## C9H14O3 in P-1, no. 2
ML-r²SCAN+rVV10 results
predicted band gap: 4.6 eV

## GaO2 in Pa-3, no. 205
ML-r²SCANh results
remark: without LO-TO splitting
maximum zone-center phonon frequency (no LO-TO splitting): 815 1/cm

## Fr2KGaCl6 in Fm-3m, no. 225
ML-r²SCAN+rVV10 results
effective mass of electrons: 0.5 m₀

## Na18Ti9Sb2S30 in R-3m, no. 166
ML-r2SCAN results
clamped-ion dielectric permittivity ε(∞): 7.1